GdB6 on SiGe(001) | ML-r2SCAN | energy per unit interface area: 1.17 J/m^2
interface between ZrGe and In₂AsP(110) | ML-r2SCAN | energy per unit interface area: 0.42 J/m^2